Values estimated by a neural network for real and hypothetical materials (not calculations)

When a phosphorus-on-indium antisite defect (PIn) in In₆Sb₃As₂P [#115] (at the defect's most favorable μ limit) is calculated with ML-r²SCAN+rVV10 with HSE06 band edges (remark: further charges may be stable), the defect formation energy of the +1 charge state for EF at the valence band edge is 1.6 eV. When a substitutional sulfur impurity at the fluorine site (SF) in SrPtF₆ [#166] (at the defect's most favorable μ limit) is calculated with ML-r²SCAN with HSE06 band edges (remark: further charges may be stable), the defect formation energy of the +1 charge state for EF at the valence band edge is 2.0 eV. We ran ML-r²SCAN+rVV10 with HSE06 band edges on a substitutional fluorine impurity at the sulfur site (FS) in GeSb₄S₇ [#11] (at the defect's most favorable μ limit) (remark: further charges may be stable) and found that its defect formation energy of the +1 charge state for EF at the valence band edge is -0.5 eV. When a substitutional antimony impurity at the germanium site (SbGe) in Ag₂CdGeSe₄ [#121] (at the defect's most favorable μ limit) is calculated with ML-r²SCAN+rVV10 with HSE06 band edges (remark: further charges may be stable), the defect formation energy of the +1 charge state for EF at the valence band edge is 0.3 eV.